Machine-learning estimates, not calculations

Within surrogate HSE, a Sn-for-Ga substitution adjacent to the vanadium interstitial in InGaZnO4 [P2/m, #10] (an ordered alloy) (remark: shallow levels aren't counted) is found to have a triple donor level (+3/+2) above Ev of 2.06 eV.
Within surrogate HSE, a Ba-vacancy complex in cubic diamond (C) (remark: shallow levels aren't counted) is found to have a donor level (+1/0) below Ec of 4.03 eV.